ML estimates for real and hypothetical materials

Calculations on (VO)2(P2O4)(OH)2·2H2O (space group P-1) with ML-r²SCAN+U+rVV10 and HSE06 yield a static dielectric constant of 6.00.